Approximate values from a learned model for materials that may not exist

Si2As2S7 (12-1) (P-1) by ML-r2SCAN -> E_vac − E_VBM 6.34 eV
WOF3 (100) (P2_1/c) by ML-r2SCAN -> E_vac − E_VBM 6.53 eV